Estimated by a model fitted to DFT

Task: estimate the surrogate HSE06 result for the Fe_Ga-Mn_Ga pair in ZB GaAs.
Answer: fixed-charge binding energy (q = 0) 0.16 eV

Q: What does ML-predicted HSE06 give for a nearest-neighbor pair of Si on the In site and Sb at a Ga site in CuAu-type InGaAs2 (an ordered alloy) (remark: shallow levels aren't counted)?
A: The transition level for +3/+1 relative to the VBM is 0.54 eV.

Q: What does surrogate r2SCAN give for P atom at an interstitial site [+3] in ZnTe in F-43m (zinc-blende)?
A: The diffusion barrier is 0.99 eV.

Task: estimate the ML-predicted HSE06 result for Ga on C's site next to Ga on Si's site in 4H-SiC.
Answer: binding energy of the neutral pair 1.41 eV

Q: What does ML-predicted HSE06 give for interstitial Be in the first coordination shell of the V_Si defect in alpha-quartz SiO2 in P3221 (remark: shallow levels aren't counted)?
A: The E_C − ε(+2/+1) is 7.07 eV.

Q: What does surrogate HSE06 give for C on Te moving with a neighbouring V_Te, q = -2 in CdTe (zinc-blende)?
A: The migration enthalpy is 1.9 eV.

Task: estimate the ML-estimated HSE06 result for the 1NN complex of Cu at an interstitial site with the Sn_C substitutional defect in diamond.
Answer: complex binding energy, Sn_C(0) + Cu_i(+1) → Sn_C–Cu_i(+1) 0.01 eV

Task: estimate the estimated HSE06 result for a N interstitial beside a Cr interstitial in Si-I.
Answer: binding energy with pair and constituents neutral 2.17 eV

Task: estimate the ML-estimated HSE06 result for Hf on Zr's site next to Mg on Zr's site in ZrSiO4 in I41/amd.
Answer: binding energy with the Fermi level at the valence band's top 0 eV

Task: estimate the ML-estimated HSE06 result for the 0 state of the interstitial C atom in Si3N4 in P63/m (β-phase).
Answer: long-range migration barrier 1.18 eV

Q: What does ML-predicted HSE06 give for a nearest-neighbor pair of Nb replacing an In atom and substitutional La on the In sublattice in InGaZnO4 in P2/m (an ordered alloy)?
A: The binding energy with pair and constituents neutral is 0.19 eV.

Q: What does ML-HSE06 give for Sn on the Al site beside Sb on the Al site in α-Al2O3 (remark: shallow levels aren't counted)?
A: The +1/-1 level below the conduction band minimum is 2.49 eV.

Task: estimate the estimated HSE06 result for a complex of substitutional Fe on the B site and W substituting for B at nearest-neighbour separation in bulk hexagonal BN (remark: shallow levels aren't counted).
Answer: ε(+2/+1) measured down from the conduction band edge 3.8 eV

Task: estimate the ML-predicted HSE06 result for Re on Ga's site next to Y on Ga's site in β-Ga2O3.
Answer: stabilization energy of the pair in Re_Ga(+1) + Y_Ga(0) → Re_Ga–Y_Ga(+1) 0.08 eV

Task: estimate the ML-HSE06 result for a complex of a single C atom replacing Y and an interstitial F atom at nearest-neighbour separation in C-type Y2O3 (remark: shallow levels aren't counted).
Answer: transition level above valence band (+2/+1) 0.75 eV

Q: What does ML-r2SCAN give for Ga_P + V_P complex with charge +1 in InP in F-43m (zinc-blende)?
A: The migration enthalpy is 2.27 eV.

Task: estimate the ML-predicted r2SCAN result for Co migration by the interstitial mechanism in GeO2 in P3121 (α-quartz, charge 0).
Answer: migration barrier 0.4 eV

Q: What does ML-estimated HSE06 give for substitutional Cl on the Ge site next to interstitial Ni in germanium (remark: shallow levels aren't counted)?
A: The ε(+1/0) referenced to the valence band edge is 0.47 eV.

Task: estimate the ML-predicted HSE06 result for the 1NN complex of the Sr_Hf substitutional defect with a single Zr interstitial in Hf0.5Zr0.5O2 in hafnia's polar orthorhombic form, with Hf and Zr in alternate (001) planes.
Answer: charge-conserving binding energy for Sr_Hf(-2) + Zr_i(+2) → Sr_Hf–Zr_i(0) 1.11 eV

Task: estimate the surrogate HSE06 result for Be on Al's site next to Br on N's site in wurtzite AlN (remark: shallow levels aren't counted).
Answer: ε(+1/-1) above the valence band maximum 4.91 eV

Task: estimate the surrogate HSE06 result for the Mn_Mo-H_i pair in 2H-MoS2.
Answer: binding energy with pair and constituents neutral 0.96 eV

Q: What does ML-HSE06 give for a complex of substitutional F on the N sublattice and a Sn atom occupying a Ga site in wurtzite GaN (remark: shallow levels aren't counted)?
A: The transition level for +3/+1 relative to the VBM is 1.44 eV.

Task: estimate the ML-predicted HSE06 result for the 0 state of the S interstitial in HfSiO4 (zircon-type).
Answer: migration energy 0.58 eV

Q: What does ML-estimated r2SCAN give for the B_Hf–V_Hf complex in the -5 charge state in HfO2 (monoclinic)?
A: The kinetic barrier to long-range diffusion is 2.52 eV.

Q: What does ML-estimated HSE06 give for S replacing an O atom beside La in place of one Zr atom in monoclinic ZrO2?
A: The stabilization energy of the pair in La_Zr(-1) + S_O(-1) → La_Zr–S_O(-2) is 0.31 eV.

Task: estimate the ML-predicted HSE06 result for the nearest-neighbour configuration of the Cd_Sn substitutional defect and the F-on-O substitution in alpha-SnO.
Answer: pair binding energy at total charge +1 0.16 eV

Q: What does estimated r2SCAN give for the interstitial Sb atom in the +3 charge state in Sc2O3 (bixbyite)?
A: The migration barrier is 1.74 eV.

Q: What does ML-estimated HSE06 give for the Ge_Zn-Se_O complex in wurtzite ZnO?
A: The binding energy of the pair in charge state +2 is 0.06 eV.

Task: estimate the ML-estimated HSE06 result for a Li interstitial beside Zn replacing an In atom in bixbyite In2O3 (remark: shallow levels aren't counted).
Answer: energy of the +1/0 transition below the conduction band bottom 2.18 eV

Q: What does ML-HSE06 give for the first-neighbour pair formed by the Fe-on-W substitution and the Se vacancy in bulk 2H-WSe2?
A: The binding energy (positive if they attract) (Fe_W(0) + v_Se(0) → Fe_W–v_Se(0)) is 0.31 eV.

Q: What does surrogate HSE06 give for the first-neighbour pair formed by a vacant Be site and C on the Be sublattice in wurtzite BeO in P63mc?
A: The energy released by the reaction C_Be(+2) + v_Be(-2) → C_Be–v_Be(0) is 3.16 eV.

Task: estimate the surrogate HSE06 result for the nearest-neighbour configuration of the Cd_Ca substitutional defect and P substituting for Ca in fluorite CaF2 (remark: shallow levels aren't counted).
Answer: +3/+1 level relative to the VBM 3.33 eV